Approximate values from a learned model:

Ru3Ba3Sb4 in I-43d, Ba and Sb on each other's sites, charge: 0; ML-r2SCAN+rVV10; close anti-site pair energy 2.78 eV